# Properties predicted by machine learning for known or invented materials (not simulated directly)

[ML-r²SCAN] Fe2Al (P-3m1), (11-20) surface: ΔE_H* (r2SCAN) = -0.68 eV
[an ML model of the study of adsorption in HSE06 (starting from r²SCAN's structures)] orthorhombic Ti₄PdTe₂ (310) surface (No. 67): OH adsorption energy (HSE06) = -2.03 eV